# Learned estimates of DFT results for real and hypothetical materials (not first-principles results)

Crystal & Theory & Remark & Result \\
\hline
InAs/In0.8125Al0.1875As on GaSb(001) & ML-HSE06 + spin-orbit coupling & this method failed a lab check & conduction-band offset (In$_{0.8125}$Al$_{0.1875}$As minus InAs) 0.25 eV \\
Si$_{0.5625}$Ge$_{0.4375}$/Si$_{0.9375}$Sn$_{0.0625}$ heterojunction on Si$_{0.8125}$Ge$_{0.1875}$(001) & ML-HSE06 + spin-orbit coupling & this method failed a lab check & conduction-band offset (Si$_{0.9375}$Sn$_{0.0625}$ minus Si$_{0.5625}$Ge$_{0.4375}$) -0.18 eV \\
In$_{0.1875}$Al$_{0.625}$Ga$_{0.1875}$As/GaAs heterojunction on GaAs(001) & ML-HSE06 + spin-orbit coupling & this method failed a lab check & conduction-band offset (GaAs minus In$_{0.1875}$Al$_{0.625}$Ga$_{0.1875}$As) -0.25 eV \\
ZnSe$_{0.1875}$Te$_{0.8125}$/In$_{0.5625}$Ga$_{0.4375}$As$_{0.6875}$Sb$_{0.3125}$ heterojunction on GaSb(001) & ML-HSE06 + spin-orbit coupling & this method failed a lab check & conduction-band offset (In$_{0.5625}$Ga$_{0.4375}$As$_{0.6875}$Sb$_{0.3125}$ minus ZnSe$_{0.1875}$Te$_{0.8125}$) -1.10 eV \\
Al0.9375Ga0.0625As0.375P0.625/Al0.375Ga0.625P on GaP(001) & ML-HSE06 + spin-orbit coupling & this method failed a lab check & conduction-band offset (Al$_{0.375}$Ga$_{0.625}$P minus Al$_{0.9375}$Ga$_{0.0625}$As$_{0.375}$P$_{0.625}$) 0.33 eV \\
MgS/ZnS$_{0.6875}$Se$_{0.0625}$Te$_{0.25}$ heterojunction on GaAs(110) & ML-HSE06 + spin-orbit coupling & this method failed a lab check & conduction-band offset (ZnS$_{0.6875}$Se$_{0.0625}$Te$_{0.25}$ minus MgS) -0.62 eV \\
CdSe$_{0.375}$Te$_{0.625}$/Zn$_{0.875}$Mg$_{0.125}$Te heterojunction on InAs(110) & ML-HSE06 + spin-orbit coupling & this method failed a lab check & conduction-band offset (Zn$_{0.875}$Mg$_{0.125}$Te minus CdSe$_{0.375}$Te$_{0.625}$) 0.98 eV \\
Hg$_{0.0625}$Cd$_{0.9375}$S$_{0.75}$Te$_{0.25}$/GaSb heterojunction on GaSb(001) & ML-HSE06 + spin-orbit coupling & this method failed a lab check & conduction-band offset (GaSb minus Hg$_{0.0625}$Cd$_{0.9375}$S$_{0.75}$Te$_{0.25}$) 0.56 eV \\
Al$_{0.5625}$Ga$_{0.4375}$As$_{0.8125}$Sb$_{0.1875}$/ZnS$_{0.4375}$Se$_{0.5625}$ heterojunction on GaAs(001) & ML-HSE06 + spin-orbit coupling & this method failed a lab check & conduction-band offset (ZnS$_{0.4375}$Se$_{0.5625}$ minus Al$_{0.5625}$Ga$_{0.4375}$As$_{0.8125}$Sb$_{0.1875}$) -0.23 eV \\
In$_{0.5625}$Ga$_{0.4375}$As$_{0.875}$P$_{0.125}$/In$_{0.875}$Ga$_{0.125}$P heterojunction on In$_{0.125}$Al$_{0.875}$As(001) & ML-HSE06 + spin-orbit coupling & this method failed a lab check & conduction-band offset (In$_{0.875}$Ga$_{0.125}$P minus In$_{0.5625}$Ga$_{0.4375}$As$_{0.875}$P$_{0.125}$) 0.24 eV \\
Zn0.125Cd0.6875Mg0.1875S/Al0.6875Ga0.3125As on Zn0.25Cd0.75Se(001) & ML-HSE06 + spin-orbit coupling & this method failed a lab check & conduction-band offset (Al$_{0.6875}$Ga$_{0.3125}$As minus Zn$_{0.125}$Cd$_{0.6875}$Mg$_{0.1875}$S) 0.51 eV \\
Cd$_{0.625}$Mg$_{0.375}$S$_{0.5}$Se$_{0.5}$/ZnSe$_{0.5}$Te$_{0.5}$ heterojunction on ZnTe(001) & ML-HSE06 + spin-orbit coupling & this method failed a lab check & conduction-band offset (ZnSe$_{0.5}$Te$_{0.5}$ minus Cd$_{0.625}$Mg$_{0.375}$S$_{0.5}$Se$_{0.5}$) 0.49 eV \\